Rough figures, taken from calculations and perturbed at random

4H-SiC [P63mc], As on Si's site next to O on C's site by approximate HSE => binding energy (positive if they attract) (As_Si(+1) + O_C(+1) → As_Si–O_C(+2)) 0.54 eV
HfO2 (hafnium oxide) [Pca21], substitutional nitrogen on the oxygen site next to substitutional scandium on the hafnium site (N_O–Sc_Hf) by approximate HSE (remark: the host may rearrange around N_O–Sc_Hf(+4); N_O–Sc_Hf(+4) may not be converged; the host may rearrange around N_O(+5); N_O(+5) may not be converged) => binding energy (positive if they attract) (N_O(+5) + Sc_Hf(-1) → N_O–Sc_Hf(+4)) 1.55 eV